Machine-learning estimates for real and hypothetical materials (not first-principles results).

RaHI (space group P4/nmm)
functional: ML-r²SCAN+rVV10
energy offset of the second conduction band from the first: 0.8 eV

tetragonal Nb2Pd9Bi (space group #123)
functional: ML-r2SCAN meta-GGA
unscreened Drude plasma energy: 2.6 eV